formula  space group  case  method  remark  result
(001) MgLa5Te6 surface  C2/m, no. 12  -  ML-r2SCAN+rVV10  -  surface energy γ 0.73 J/m^2
Ti2Fe2Pd  Cmmm, no. 65  -  ML-DFT (r2SCAN)  -  ħω_p 4.09 eV
cadmium fluorosulfate  P-3, no. 147  -  ML-hybrid DFT (HSE06)  -  predicted E_g 6.68 eV
zirconium germanate  Cmc2_1, no. 36  Va_Zr, in the growth that favours it most  ML-r2SCAN+rVV10 with HSE06 band edges  further charges may be stable  formation energy (E_F = E_g/2) 4.13 eV
(10-2) Pd3Sn2Si surface  P2_1/c, no. 14  -  ML-DFT (r2SCAN)  -  F adsorption energy (r2SCAN) -1.18 eV
amorphous La0.59Al0.29Hf0.12O1.56  -  -  ML-DFT (r2SCAN)  a learned potential made the glass  low-frequency dielectric constant 20.4
antimony trifluoride  Cmcm, no. 63  Va_F  ML-r2SCAN with HSE06 band edges  further charges may be stable  (0/+1) donor level above the valence band 3.62 eV
magnesium orthovanadate  Cmce, no. 64  Si_Mg  an ML model of the study of a defect (r2SCAN, against HSE06's band edges)  further charges may be stable  E_form (mid-gap Fermi level, growth conditions favoring the defect) 0.74 eV